Machine-learning estimates, not calculations

{"formula": "ζ-Fe2N-type V2C(010)/quartz-type AlAsO4(0001) interface", "xc": "ML-r²SCAN+rVV10", "remark": "this method failed a lab check: work of separation", "work of separation [J/m2]": 3.29}
{"formula": "B2 NdCd(111)/hexagonal BeO(0001)A interface", "xc": "ML-r²SCAN+rVV10", "remark": "this method failed a lab check: work of separation", "work of separation [J/m2]": 2.22}
{"formula": "B1 KF(100)/cubic RuS2(100) interface", "xc": "ML-r²SCAN+rVV10", "work of separation [J/m2]": 0.4}
{"formula": "hexagonal Cd(0001)/tetragonal TlInSe2(211) interface", "xc": "ML-r²SCAN+rVV10", "remark": "this method failed a lab check: work of separation", "work of separation [J/m2]": 0.58}